# Values estimated by a neural network (not calculations)

ML-r2SCAN+rVV10 run on SiO₂–CaO–TiO₂ glass (43 mol% SiO₂, 31 mol% CaO, 26 mol% TiO₂) (remark: a learned potential made the glass) finished: elastic modulus = 76 GPa
ML-r2SCAN+rVV10 run on monolayer Bi2Te3 on Pd(110) finished: unrelaxed W_sep = 2.6 J/m2
ML-r2SCAN+rVV10 run on Cs₂Rb₃KI₆ (C2/m) finished: effective mass (holes) = 3.2 m_0
ML-HSE06 run on CsBiSe₂ (C2/c) finished: optical dielectric constant = 5.4
ML-r2SCAN with HSE06 band edges run on SiGe(110)/MgY interface (remark: this method failed a lab check) finished: electron barrier height = 0.6 eV
ML-HSE06 run on BaCa₂Sb₂ (P-3m1) finished: optical dielectric constant = 6.9
ML-r2SCAN+rVV10 run on Fr4HgGe3Cl12 (Pbcn) finished: electron effective mass m* = 0.6 m_0
ML-r2SCAN+rVV10 run on Si₀.₆Al₀.₃₄Sc₀.₀₆O₀.₈₆N₀.₆₂ glass (remark: a learned potential made the glass) finished: material density = 2.9 g/cm³
ML-r2SCAN, quasi-harmonic to first order run on Fe₃Ir (Pm-3n) finished: mean linear thermal expansion coefficient at 300 K from r2SCAN = 9 ppm/K
ML-r2SCAN with HSE06 band edges run on Sb₂Al₂As₂O₉ (Pbam), point defect Sb(As) (remark: further charges may be stable) finished: trap level E_t − E_v (0/1−) = 3.4 eV
ML-r2SCAN and r2SCAN+rVV10 run on Cs₃P₇ (P4₁) finished: optical dielectric constant = 4.1
ML-r2SCAN+rVV10 run on CoSi₂(111) contact to 1L WS₂ finished: unrelaxed W_sep = 0.4 J/m2